cubic Li2Se(111)/rhombohedral Bi2Te2Se(0001) heterojunction by ML-r2SCAN+rVV10 with HSE06 band edges -> band offset VBM(film) − VBM(substrate) 0.2 eV
hexagonal BN(0001)/orthorhombic SrHfO3(001) heterojunction by ML-r2SCAN+rVV10 with HSE06 band edges -> band offset VBM(film) − VBM(substrate) 0.7 eV
Fm-3m K2SiF6(111) on Pnma GeSe(001) by ML-r2SCAN+rVV10 with HSE06 band edges -> band offset VBM(film) − VBM(substrate) -5.0 eV
hexagonal CdS(10-10)/α-CdP2(110) heterojunction by ML-r2SCAN+rVV10 with HSE06 band edges -> band offset VBM(film) − VBM(substrate) -1.0 eV